A fitted model's guesses for known or invented materials (not first-principles results):

When Sr2AgBiS4 (P2/m, No. 10) (temperature: 300) is calculated with ML-r2SCAN+rVV10, the lattice contribution to the thermal conductivity at 300 K (directional average, single isotope per element, r2SCAN + BTE) is 1.06 W/(m K).

We ran ML-DFT-r2SCAN on Lu2Sc2Ga2O (P-3m1, No. 164) and found that its Drude plasma frequency is 1.59 eV.

When the (10-1) surface of NaCuO2 (C2/m) is calculated with ML-DFT-r2SCAN, the IP is 5.67 eV.

We ran ML-r2SCAN+rVV10 with HSE06 band edges on orthorhombic AgCu2PS4 (110) covered by tetragonal NbAs (001) (remark: this method failed a lab check) and found that its n-type SBH is 1.70 eV.

We ran ML-DFT-r2SCAN on monoclinic rubidium molybdate(001) and found that its IP is 6.69 eV.

When Y3Zn12Ir4N2O7 (Pm, No. 6) is calculated with ML-DFT-r2SCAN, the formation energy from the elements is -1.31 eV per atom.

We ran ML-DFT-r2SCAN on the (110) surface of TiNb4N10 (P4/mmm) and found that its surface energy per unit area is 0.68 J m-2.

When NpCl2Br2 (P2/m) is calculated with ML-r2SCAN+rVV10, the electron band mass is 14.1 m₀.

When CsGeON (Pca2_1, No. 29) is calculated with ML-DFT-r2SCAN, the optical permittivity ε_opt is 3.56.

We ran ML-r2SCAN+rVV10 on non-crystalline Si0.31C0.37N0.17H0.15 (2.603 g/cc) (remark: a learned potential made the glass) and found that its Young's modulus is 224 GPa.

When Ba2CaBO6 (P2_1/c, No. 14) is calculated with ML-DFT-r2SCAN (remark: without LO-TO splitting), the top zone-centre optical mode is 1106 cm-1.

When ErGa3 on top of GaN (0001) is calculated with ML-r2SCAN with HSE06 band edges (remark: this method failed a lab check; 4f levels left out), the n-type SBH is 0.82 eV.